Task: estimate the ML-r²SCAN result for a Zn3Mo/zirconia gate stack (remark: a learned potential made the glass).
Answer: work per unit area to separate the interface without relaxation 1.05 J m-2

Q: What does ML-r²SCAN with HSE06 band edges give for germanium(111) with a ScNiGa2 overlayer (remark: this method failed a lab check)?
A: The n-type barrier height is 0.38 eV.

Task: estimate the ML-r²SCAN result for tetragonal Ca5Zn3Ga2 in P-4m2.
Answer: plasma frequency 4.00 eV

Task: estimate the ML-r²SCAN+rVV10 result for triclinic B20H24Cl4N6Zn2 in P-1.
Answer: electron effective mass 4.3 m_0

Q: What does ML-r²SCAN give for the (100) surface of hedenbergite (CaFeSi2O6) (from the bulk band edges)?
A: The ionization potential (IP) is 3.60 eV.

Task: estimate the ML-r²SCAN result for amorphous Ni34Mo18Si37P11 (remark: a learned potential made the glass; the modulus is about 15% above a fully relaxed glass's).
Answer: E 164 GPa

Q: What does ML-r²SCAN+rVV10 give for the rhodium(100)–1L palladium diselenide interface?
A: The energy per unit area to separate the interface into unrelaxed slabs is 3.09 J m-2.

Q: What does ML-r²SCAN+rVV10 give for amorphous Si64B36 oxynitride with 45% N (remark: a learned potential made the glass)?
A: The density is 2.38 g/cm3.